Approximate values from a learned model for known or invented materials.

With ML-r2SCAN meta-GGA, we obtain for MnRuMg₄ [P1̄] a maximum local magnetic moment of 3.76 μB.
Calculations on GdScN₂ [R3̄m] with ML-r2SCAN meta-GGA yield a maximum local magnetic moment of 6.9 μB.